Q: What does ML-r2SCAN+rVV10 with HSE06 band edges give for cubic calcium (111) on top of rhombohedral cesium oxide (0001) (remark: this method failed a lab check)?
A: The electron injection barrier is 1.69 eV.

Task: estimate the ML-r2SCAN result for SrAl3 in Pm-3m.
Answer: shear modulus of elasticity 39.7 GPa

Task: estimate the ML-r2SCAN result for the (100) surface of LaAu6In in Pmm2.
Answer: E_surf 0.80 J/m²

Task: estimate the ML-r2SCAN+U+rVV10 result for WF2I2 in C2/m.
Answer: predicted energy gap 0.88 eV

Q: What does ML-r2SCAN+rVV10 give for C₂₂H₂₈I₂N₄Ni in P3̄1m, No. 162?
A: The electron band mass is 13.1 m_e.

Q: What does ML-r2SCAN+rVV10 with HSE06 band edges give for 1L-arsenene in contact with ruthenium (0001) (remark: this method failed a lab check)?
A: The electron injection barrier is 0.86 eV.

Q: What does an ML model of a learned potential give for amorphous Si86Al14 oxynitride with 35% N?
A: The mass density ρm is 2.62 g/cc.

Q: What does ML-r2SCAN on a learned potential's paths give for Ca migration by the vacancy mechanism in Ca2Zr7O16 in R-3 (charge: 2, path: the easiest)?
A: The migration barrier is 1.36 eV.

Task: estimate the ML-HSE06 result for Zr_{Er} in NaErS₂ (sodium erbium sulfide) in R3̄m, No. 166 (remark: further charges may be stable; 4f levels left out).
Answer: acceptor ionization energy (0/-) 3.19 eV

Task: estimate the ML-r2SCAN result for a largely disordered Pt₃La gate on amorphous zirconia (remark: a learned potential made the glass).
Answer: unrelaxed work of adhesion 3.05 J/m²

Q: What does ML-HSE06 give for C on O's site in Rb4UO5 in Pm (remark: further charges may be stable)?
A: The E(+/0) - E_VBM is 2.33 eV.

Q: What does ML-r2SCAN give for CaPrHO₂ in P2₁2₁2₁, No. 19?
A: The ε_elec from r2SCAN is 4.16.

Task: estimate the ML-r2SCAN+rVV10 result for the (011) face of Ra₇TlH₇PbI₃F₇ in Pnma, No. 62.
Answer: E_surf 0.44 J/m²

Q: What does ML-r2SCAN+rVV10 with HSE06 band edges give for interstitial H in RbAg2NbS4 in I222 (in the growth that favours it most) (remark: further charges may be stable)?
A: The energy of defect formation with the Fermi level at the gap centre is 1.69 eV.

Q: What does ML-r2SCAN give for the Ac-Zn-Sc compound Ac₂ZnSc in Fm3̄m, No. 225?
A: The shear modulus of elasticity is 21.2 GPa.

Q: What does ML-r2SCAN with HSE06 band edges give for VSb2 on H-terminated diamond(001) (remark: this method failed a lab check)?
A: The electron injection barrier is 4.91 eV.

Task: estimate the ML-r2SCAN result for C₁₁H₁₂O₅ in P1, No. 1 (remark: without LO-TO splitting).
Answer: top zone-centre optical mode 3258 1/cm

Q: What does ML-r2SCAN+rVV10 give for a-Sc₄₆Ni₂₄H₁₇O₁₃ (2.338 g/cm3) (remark: a learned potential made the glass)?
A: The E is 99 GPa.

Task: estimate the ML model of a dielectric-dependent hybrid with spin–orbit coupling result for KNbO3/LaAl0.5In0.5O3 on LaScO3(001) (remark: this method failed a lab check).
Answer: band offset CBM(LaAl₀.₅In₀.₅O₃) − CBM(KNbO₃) 3.06 eV

Q: What does ML-r2SCAN give for K2PbO2 in Pbcn?
A: The formation enthalpy is -1.40 eV atom⁻¹.

Q: What does ML-r2SCAN+rVV10 give for amorphous ZrO₂/In₂O₃-doped ZnO (15.6 mol% ZrO₂ and 4.2 mol% In₂O₃) (remark: a learned potential made the glass)?
A: The formation energy E_f is -1.97 eV atom⁻¹.

Task: estimate the ML-r2SCAN result for Ag₆(XeO₆)(O₂) in Immm, No. 71.
Answer: predicted energy gap 0.00 eV

Task: estimate the ML-HSE06 result for Mn3Cu3As4 in R-3.
Answer: predicted energy gap 0.00 eV

Task: estimate the ML-r2SCAN result for the (100) face of Mg₉Al₂N₈ (magnesium aluminum nitride) in P2₁3, No. 198.
Answer: valence band maximum below the vacuum level 3.57 eV

Q: What does ML-r2SCAN give for V at infinite dilution in Rh in Fm3̄m, No. 225?
A: The impurity solution energy relative to its pure element is -1.73 eV.

Q: What does ML-r2SCAN give for the Rh-Pd-Bi compound RhPdBi₂ in P3̄m1, No. 164?
A: The shear modulus of elasticity is 32.8 GPa.

Q: What does ML-r2SCAN+rVV10 with HSE06 band edges give for Cu(111) on Sn-ended CaSnO3(010) (orthorhombic perovskite structure)?
A: The electron injection barrier is 1.44 eV.

Task: estimate the ML-r2SCAN+rVV10 result for PbFCl-type lanthanum fluorosulfide (001) with an orthorhombic Rb₂P₃ (011) overlayer (remark: this method failed a lab check).
Answer: work of separation (WoS) 0.31 J/m²

Task: estimate the ML-r2SCAN+rVV10 with HSE06 band edges result for K(110) on LiGaO2(010) (β-NaFeO2 structure).
Answer: electron injection barrier 0.64 eV

Q: What does ML-r2SCAN give for MgZrGaCu in F-43m?
A: The shear modulus of elasticity is 48.3 GPa.

Q: What does ML-r2SCAN+rVV10 give for amorphous Sr36Te33Ta31 oxide (remark: a learned potential made the glass)?
A: The material density is 5.94 g/cc.

Task: estimate the ML-r2SCAN result for Sr₇Ga₆HfO₁₈ (strontium gallium hafnium oxide) in R3̄, No. 148.
Answer: bulk elastic modulus 89 GPa